Machine-learning estimates, not calculations

| compound | space group | system | functional | remark | thermodynamic charge transition level (+6/+4) from the valence band [eV] |
|---|---|---|---|---|---|
| monoclinic HfO2 | P21/c | Te in place of one O atom paired with W replacing a Hf atom | surrogate HSE06 | shallow levels aren't counted | 0.94 |